Surrogate-model predictions

crystal; method; remark; result
cubic Cu(100) on a cubic AgBr(100) substrate; estimated r2SCAN+rVV10; this method failed a lab check: work of separation; interface separation energy 1.2 J m⁻²
TiSi2(010) [Cmcm] on an orthorhombic Pd2B(010) substrate; estimated r2SCAN+rVV10; -; interface separation energy 2.8 J m⁻²
P63/mmc Sr(10-11) on R-3m KErS2(10-14); estimated r2SCAN+rVV10; this method failed a lab check: work of separation; interface separation energy 0.9 J m⁻²
cubic Pd(111) on an orthorhombic ThS2(100) substrate; estimated r2SCAN+rVV10; this method failed a lab check: work of separation; interface separation energy 2 J m⁻²
monoclinic TiS3(001) on a monoclinic LaNbO4(110) substrate; estimated r2SCAN+rVV10; -; interface separation energy 0.5 J m⁻²
cubic Pt(111) on a cubic NdB6(111) substrate; estimated r2SCAN+rVV10; -; interface separation energy 3.4 J m⁻²
tetragonal Fe2B(211) on a tetragonal Ta2B(211) substrate; estimated r2SCAN+rVV10; -; interface separation energy 4.9 J m⁻²
orthorhombic Ca3AsN(100) on a cubic KZnF3(110) substrate; estimated r2SCAN+rVV10; -; interface separation energy 0.7 J m⁻²
Pnma Fe3C(010) on P-3m1 MgO2H2(0001); estimated r2SCAN+rVV10; this method failed a lab check: work of separation; interface separation energy 0.5 J m⁻²
MnP-type PdSi(011)/Au(001) interface; estimated r2SCAN+rVV10; this method has passed no lab check, and failed one on pairs that react; work of interfacial separation per unit area 2.5 J m⁻²
cubic Ag(110) on a cubic TiN(100) substrate; estimated r2SCAN+rVV10; -; interface separation energy 1.3 J m⁻²
R-3m YOF(0001) on P63mc BeO(11-20); estimated r2SCAN+rVV10; -; interface separation energy 0.9 J m⁻²
orthorhombic Ag3AsS4(010) on an orthorhombic Rb2P3(111) substrate; estimated r2SCAN+rVV10; -; interface separation energy 0.6 J m⁻²
cubic Sc3InN(110) on a cubic MgSe2(100) substrate; estimated r2SCAN+rVV10; this method failed a lab check: work of separation; interface separation energy 3.1 J m⁻²
cubic Au(110) on an orthorhombic Nb2B3(010) substrate; estimated r2SCAN+rVV10; -; interface separation energy 3.5 J m⁻²
cubic NdPt2(110) on an orthorhombic Bi2SiO5(110) substrate; estimated r2SCAN+rVV10; this method failed a lab check: work of separation; interface separation energy 2.5 J m⁻²